These calculated values have been blurred a little, so none is exact.

Evaluating the upper limit of the migration energy for three-dimensional diffusion for the Cl–vacancy pair moving on the O sublattice in hexagonal La₂O₃ (q = +1) (remark: If the spin changes on the way, to 2 unpaired electrons, the barrier in r2SCAN could be as low as 2.40 eV; If the spin changes on the way, to 2 unpaired electrons, the barrier in HSE06 could be as low as 2.57 eV) with approximate r2SCAN gives 3.17 eV.
Modelling the Ni–vacancy pair moving on the Zn sublattice in wurtzite ZnO (q = -2, unpaired electrons: 2) with approximate r2SCAN, one finds that the upper limit of the migration energy for three-dimensional diffusion is about 0.77 eV.
Method: approximate r2SCAN; property: upper limit of the migration energy for three-dimensional diffusion; structure: interstitial P diffusion in θ-Al₂O₃ (q = +5) (remark: r2SCAN's barrier changed by +0.41 eV from the smaller supercell to the larger, so it may not be converged in the cell's size; In r2SCAN a form with the displaced host atom further from the guest, or the host further rearranged, lies up to 0.6 eV below the lowest compact form); value: 4.12 eV.
Applied to the Ti–vacancy pair moving on the Ta sublattice in WC-type TaN, approximate r2SCAN gives the upper limit of the migration energy for three-dimensional diffusion as 3.78 eV.
Evaluating the upper limit on E_mig for (0 1 0) in-plane diffusion for interstitial Ta diffusion in monoclinic ZrO₂ (q = +5) (remark: The lowest form's or the saddle's largest moves, in the smaller cell and then in HSE06, add up to over 0.8 Å, so HSE06's value is less sure) with approximate r2SCAN gives 2.4 eV.
